Machine-learning estimates, not calculations

baddeleyite-type hafnium(IV) oxide, B replacing Hf next to a Hf-site vacancy by ML-predicted DFT-HSE06 → binding energy (positive if they attract) (between neutral defects) 1.34 eV